Task: estimate the ML-r2SCAN shifted to the HSE06 gap result for Ge3MgNi2Rb4Se10 (space group Pmn2_1, orthorhombic).
Answer: birefringence value (Δn) at λ = 589 nm 0.27

Q: What does ML-r2SCAN+rVV10, against HSE06's band edges give for the Ag interstitial (Ag_i) in Ca3Sb4Y2 (space group P2_1, monoclinic)?
A: The ionisation energy of the defect's deepest level with respect to the closer band edge is 0.117 eV.

Task: estimate the ML-r2SCAN+rVV10 result for a neutral missing S atom (v_S) in MgS3Zn2 (space group I-4m2, tetragonal).
Answer: vacancy-induced change in total magnetic moment 0.000 μ_B

Q: What does ML-DFT (r2SCAN) give for Ag9Cr2Hf3Pd6Te (space group P-42m, tetragonal)?
A: The V/N is 17.5 Å³/atom.